# A fitted model's guesses for materials that may not exist (not calculations)

trigonal BaMg$_2$Sb$_2$(0001) slab (#164), from the bulk band edges | ML-hybrid DFT (HSE06) | electron affinity χ 2.78 eV
monoclinic PbHf$_3$O$_7$(001) slab (#11), from the bulk band edges | ML-DFT (r2SCAN) | electron affinity χ 1.93 eV
chalcopyrite ZnGeN$_2$(102) slab, from the bulk band edges | ML-hybrid DFT (HSE06) | electron affinity χ 3.75 eV
KBiCr2O8 (I-4), (112) slab, from the bulk band edges | ML-DFT (r2SCAN) | electron affinity χ 5.29 eV
monoclinic SrCa(O$_2$)$_2$(10$\bar{2}$) slab (#5), from the bulk band edges | ML-DFT (r2SCAN) | electron affinity χ 1.09 eV
monoclinic NaInO(CrO$_4$) (#15), (110) surface plane, from the bulk band edges | ML-DFT (r2SCAN) | electron affinity χ 5.61 eV
LiNbO2F2 (P21/c), (10-1) surface, from the bulk band edges | ML-DFT (r2SCAN) | electron affinity χ 4.63 eV
tetragonal Ba$_2$Mn$_3$As$_2$O$_2$(105) slab (#139), from the bulk band edges | ML-hybrid DFT (HSE06) | electron affinity χ 2.25 eV
olivine-type Mg$_2$GeS$_4$(100) slab, from the bulk band edges | ML-r2SCAN+rVV10 | electron affinity χ 4.45 eV
monoclinic Ti$_2$ReO$_6$(10$\bar{1}$) slab (#14), from the bulk band edges | ML-DFT (r2SCAN) | electron affinity χ 5.28 eV
triclinic C$_{12}$H$_{12}$BIO$_8$Pb(010) slab (#2), from the bulk band edges | ML-r2SCAN+rVV10 | electron affinity χ 2.57 eV
orthorhombic Ag$_2$HgSiS$_4$(110) slab (#31), from the bulk band edges | ML-hybrid DFT (HSE06) | electron affinity χ 4.32 eV
C11H17NO3S (P-1), (100) surface, from the bulk band edges | ML-DFT (r2SCAN) | electron affinity χ 1.56 eV
monoclinic Rb$_2$MnP$_2$S$_6$(010) slab (#14), from the bulk band edges | ML-hybrid DFT (HSE06) | electron affinity χ 2.27 eV
Ba2Y3O8 (P63mc), (10-10) surface, from the bulk band edges | ML-r2SCAN+U | electron affinity χ 3.82 eV
rhombohedral YMoS$_3$(40$\bar{4}$1) slab (#148), from the bulk band edges | ML-DFT (r2SCAN) | electron affinity χ 3.83 eV